Predictions of a model fitted to DFT for materials that may not exist (not simulated directly)

orthorhombic Ru6La5Sb [Immm] by ML-DFT (r2SCAN) -> interband contribution to ε_2 at 0.75 eV 46.6
cubic ZnCuLa4 [F-43m] by ML-DFT (r2SCAN) -> interband contribution to ε_2 at 0.75 eV 78
Cu2SnAs2P [P4/mmm] by ML-r2SCAN+rVV10 -> interband contribution to ε_2 at 0.75 eV 35.3
tetragonal Pd7Bi8NiAl8 [I4/mmm] by ML-DFT (r2SCAN) -> interband contribution to ε_2 at 0.75 eV 49.0
tetragonal Al2ScLa [P4/mmm] by ML-DFT (r2SCAN) -> interband contribution to ε_2 at 0.75 eV 25.9
Sr3Ni2Mg4 [C2/m] by ML-DFT (r2SCAN) -> interband contribution to ε_2 at 0.75 eV 46.3
Ca2AgIn3 [Fddd] by ML-DFT (r2SCAN) -> interband contribution to ε_2 at 0.75 eV 32.3
monoclinic Al2Au5Rh2 [C2/m] by ML-DFT (r2SCAN) -> interband contribution to ε_2 at 0.75 eV 46.1